At the ML-DFT-r2SCAN level, Sc4Ni2Au [R-3m] shows a density of states at the Fermi level of 0.7 per eV per atom.